{"formula": "Cr(110)–Ti5Si3(10−10) interface", "xc": "ML-r²SCAN+rVV10", "remark": "this method failed a lab check", "work of interfacial separation per unit area [J/m²]": 4.10}
{"formula": "a-SiO2/a-HfO2 interface with PbO_x interlayer", "xc": "ML-r²SCAN", "remark": "a learned potential made the glass; this method failed a lab check; the HfO2 is largely crystalline", "threshold voltage shift ΔVth [V]": -0.914}
{"formula": "orthorhombic lead(II) oxide", "sg": "Pbcm, No. 57", "case": "point defect C_i, in the growth that favours it most", "xc": "ML-r²SCAN+rVV10 with HSE06 band edges", "remark": "further charges may be stable", "energy of defect formation with the Fermi level at the gap centre [eV]": 2.78}
{"formula": "hexagonal BN(0001)/tetragonal BaTe2(101) interface", "xc": "ML-r²SCAN+rVV10 with HSE06 band edges", "VBO (BN relative to BaTe2) [eV]": -2.55}
{"formula": "cubic FeS2(100)/orthorhombic Ca2Si(001) interface", "xc": "ML-r²SCAN+rVV10 with HSE06 band edges", "VBO (FeS2 relative to Ca2Si) [eV]": -1.63}
{"formula": "Hf12TlZnGe4C6", "sg": "P3", "xc": "ML-r²SCAN", "formation energy [eV atom⁻¹]": -0.79}
{"formula": "rhombohedral RbLaS2(10-14) covered by orthorhombic Rb2ZnCl4(001)", "xc": "ML-r²SCAN+rVV10", "remark": "this method failed a lab check", "interface separation energy [J/m²]": 0.33}
{"formula": "triclinic Cs2Dy3P2Se8", "sg": "P-1, No. 2", "case": "point defect F_Se", "xc": "ML-HSE", "remark": "further charges may be stable; 4f levels left out", "(+/0) defect level above the top of the valence band [eV]": 1.17}
{"formula": "Ni(001)–WSi2(001) interface", "xc": "ML-r²SCAN+rVV10", "remark": "this method failed a lab check", "work of interfacial separation per unit area [J/m²]": 4.76}
{"formula": "amorphous Si52B26P14Ge8 oxide", "xc": "ML-r²SCAN with HSE06's shift", "remark": "a learned potential made the glass; this method failed a lab check", "estimated optical band gap Eg from the Tauc plot [eV]": 6.59}
{"formula": "triclinic K4CuTeO6", "sg": "P-1, No. 2", "case": "(101)-oriented surface", "xc": "ML-r²SCAN", "meta-GGA (r2SCAN) adsorption energy for *H [eV]": -0.89}
{"formula": "CrTaO4", "sg": "C2/m", "xc": "ML-r²SCAN+U and HSE06", "electronic dielectric constant": 4.32}
{"formula": "Al0.0625Ga0.9375As0.5625Sb0.4375/Al0.3125Ga0.6875As0.1875Sb0.8125 on InP(110)", "xc": "ML-HSE06 + spin-orbit coupling", "remark": "this method failed a lab check", "VBO (Al0.0625Ga0.9375As0.5625Sb0.4375 relative to Al0.3125Ga0.6875As0.1875Sb0.8125) [eV]": -0.26}
{"formula": "Cu(001)–ScN(001) interface", "xc": "ML-r²SCAN+rVV10", "remark": "this method failed a lab check", "work of interfacial separation per unit area [J/m²]": 1.58}
{"formula": "cubic TiFeRuSi", "sg": "F-43m, No. 216", "case": "point defect Ga_Si", "xc": "ML-HSE", "remark": "further charges may be stable", "(0/-) defect level above the top of the valence band [eV]": 0.00}
{"formula": "tetragonal KNb2Fe4P4", "sg": "I4/mmm, No. 139", "xc": "ML-r²SCAN", "bulk elastic modulus [GPa]": 81}